A fitted model's guesses for materials that may not exist (not simulated directly).

Li2HgSiTe3S in Cm
functional: ML-r²SCAN
G: 13.1 GPa

amorphous lanthanum zirconium oxynitride (Zr/(La+Zr) = 0.31, N/(N+O) = 0.25)
functional: ML-r2SCAN+rVV10
remark: a learned potential made the glass
mass per unit volume: 5.96 g/cm3

amorphous Mg0.73Si0.27O1.27
functional: ML-r2SCAN+rVV10
remark: a learned potential made the glass
formation energy: -2.98 eV atom⁻¹

AlP0.25As0.75/Sn0.125Ge0.875, (001) orientation, at the in-plane lattice constant of GaAs
functional: ML-HSE06 + SOC
remark: this method failed a lab check
band offset CBM(Ge0.875Sn0.125) − CBM(AlAs0.75P0.25): 0.02 eV

β-Ga2O3/β-Ga0.75Al1.25O3, (001) orientation, at the in-plane lattice constant of β-Al1.5Ga0.5O3
functional: an ML model of a dielectric-dependent hybrid + SOC
remark: this method failed a lab check
band offset CBM(β-Al1.25Ga0.75O3) − CBM(β-Ga2O3): 1.25 eV

Hf3O3N2 in Cm, Cl on the O site
functional: ML-r2SCAN with HSE06 band edges
remark: further charges may be stable
E(0/−) - E_VBM: 3.87 eV

Na2AgSb in I-42m, at T = 300 K
functional: ML-r²SCAN
lattice thermal conductivity without isotope scattering: 1.01 W/(m K)

amorphous Si26Sb10Se64
functional: ML-HSE
remark: a learned potential made the glass
predicted energy gap excluding band tails: 2.69 eV

ScGa3P4 in P63mc, (10-10) surface
functional: ML-r2SCAN+rVV10
ionization potential (IP): 5.48 eV

TaNi13W2Zn4 in P4/m, neutral missing Ni atom, Ni-rich
functional: ML-r²SCAN
E_f: 1.43 eV

Hf2B2C in R-3m
functional: ML-r²SCAN
bulk modulus B0: 254 GPa

amorphous Hf0.56H0.44 (ρ = 2.115 g/cm³)
functional: ML-r²SCAN
remark: a learned potential made the glass
total dielectric constant (electronic + ionic): 15.9